Machine-learning estimates for real and hypothetical materials:

Task: estimate the ML-r2SCAN+rVV10 with HSE06 band edges result for Ge_{Zn} in Ag2ZnGeTe4 (I-4) (at the allowed chemical potentials that minimize its formation energy) (remark: further charges may be stable).
Answer: midgap formation energy 0.9 eV

Task: estimate the ML-r2SCAN result for the (20-1) surface plane of NdCoNi (C2/m).
Answer: electron work function 2.7 eV

Q: What does ML-r2SCAN+rVV10 give for Fm-3m CaTe(100) on P21/m ZrSe3(101) (remark: this method failed a lab check)?
A: The work per unit area to separate the interface into two free surfaces is 0.4 J/m2.

Q: What does ML-r2SCAN give for La8InFe3Ti4Si4As12 (P-42m)?
A: The estimated VBM–CBM gap is 0.0 eV.

Task: estimate the ML-r2SCAN+rVV10 result for the (111) surface plane of Ru3PtBS2N (P4/nmm).
Answer: electron work function 5.2 eV

Task: estimate the ML-r2SCAN+U and HSE06 result for BaTi2Co3Ru6O16 (P1).
Answer: low-frequency dielectric constant 19

Q: What does ML-r2SCAN+U give for Fe/Mg site exchange in MgFe2(AsO4)2 (P1) (charge: 0)?
A: The site-exchange energy for two neighboring atoms is -0.1 eV.

Task: estimate the ML-r2SCAN result for amorphous Sr72Mo17B11 oxynitride with 16% N (remark: a learned potential made the glass).
Answer: static k value 13

Q: What does ML-HSE06 give for Mg_{Ga} in calcium gallate (Pna2_1) (remark: further charges may be stable)?
A: The (0/1-) level relative to the valence band maximum is 1.1 eV.

Task: estimate the ML-r2SCAN+U result for BiCoO3 (R3c).
Answer: hole eff. mass 2.6 m₀

Q: What does ML-r2SCAN+rVV10 give for amorphous SiC (atomic ratio Si:C = 49:51, density 2.722 g/cm³) (remark: a learned potential made the glass)?
A: The Young's modulus E is 275 GPa.

Task: estimate the ML-HSE06+SOC result for the Mg0.125Cd0.25Zn0.625O/Cd0.125Hg0.875O interface on ZnO(0001) (remark: this method failed a lab check).
Answer: conduction band offset E_c(Cd0.125Hg0.875O) − E_c(Mg0.125Cd0.25Zn0.625O) -0.8 eV

Q: What does ML-r2SCAN+U give for CaCo3Fe8O16 (R3m)?
A: The hole eff. mass is 2.4 m₀.

Task: estimate the ML-r2SCAN result for Ba3Tb4O9 (R32) (remark: 4f levels left out).
Answer: estimated VBM–CBM gap 3.8 eV

Task: estimate the ML-r2SCAN result for Ba6Sr4Ca9Cd6O25 (P-1) (at 300 kelvin).
Answer: k_L (no isotope scattering) 2.1 W/mK

Task: estimate the ML-r2SCAN result for the (100) surface plane of SrMoO3(SeO3) (P2_1/c) (from the bulk band edges).
Answer: ionization potential 7.4 eV

Task: estimate the ML-r2SCAN+rVV10 result for monolayer ZrS2 on Hf(0001).
Answer: unrelaxed work of separation W_sep 3.2 J/m2

Q: What does ML-r2SCAN give for Mo/Pd site exchange in MoPd3 (I4/mmm) (charge: 0)?
A: The site-exchange energy for two neighboring atoms is 1.0 eV.

Task: estimate the ML-HSE06 on a learned potential's paths result for Se migration by the vacancy mechanism in MnSiSe3 (P-31m) (charge: -2, path: the easiest).
Answer: migration barrier E_m 1.2 eV

Task: estimate the ML-r2SCAN with HSE06's shift result for amorphous Si–As–S (48 at.% Si, 4 at.% As and 48 at.% S) (remark: a learned potential made the glass; this method failed a lab check).
Answer: estimated Tauc gap 2.2 eV

Task: estimate the ML-r2SCAN+rVV10 result for Rb2HgO2(110) [I4/mmm] deposited on Bi2O2Te(112) [I4/mmm] (remark: this method failed a lab check).
Answer: work per unit area to separate the interface into two free surfaces 0.6 J/m2

Task: estimate the ML-r2SCAN+rVV10 result for the (101) surface plane of Y2Sc4Se3S6 (Immm).
Answer: ionization potential 6.0 eV

Q: What does ML-r2SCAN+U+rVV10 give for CuPdSi2O6 (Pmma)?
A: The formation energy per atom is -2.1 eV atom⁻¹.

Task: estimate the ML-r2SCAN result for double perovskite Sr2LuNbO6.
Answer: shear modulus G 83 GPa

Q: What does ML-r2SCAN give for Nb7Ni3Mo5Ru (Imm2)?
A: The ħω_p is 3.3 eV.

Task: estimate the ML-r2SCAN result for amorphous SiCN (atomic ratio Si:C:N = 34:30:36, density 2.742 g/cm³) (remark: a learned potential made the glass).
Answer: static k value 10

Q: What does ML-r2SCAN+rVV10 give for amorphous As–Se (62 at.% As and 38 at.% Se) (remark: a learned potential made the glass)?
A: The formation energy per atom (E_form) is 0.0 eV atom⁻¹.

Task: estimate the ML-r2SCAN result for a Ga3Ba/ZrO2 stack (remark: a learned potential made the glass).
Answer: unrelaxed work of separation 1.6 J/m2

Q: What does ML-r2SCAN give for Cu16Be7PdGe8S32 (C2)?
A: The estimated VBM–CBM gap is 0.3 eV.

Task: estimate the ML-r2SCAN result for Pb/Sr site exchange in strontium orthoplumbate (I4/mmm) (charge: 0).
Answer: site-exchange energy for two neighboring atoms 2.6 eV

Task: estimate the ML-DD-RSH-CAM result for Sn_{In} in indium vanadate (P2/c) (remark: further charges may be stable).
Answer: (0/1-) level relative to the valence band maximum 3.3 eV

Q: What does ML-r2SCAN give for La10Ho11In6Si10 (I4/mmm)?
A: The bulk modulus K is 62 GPa.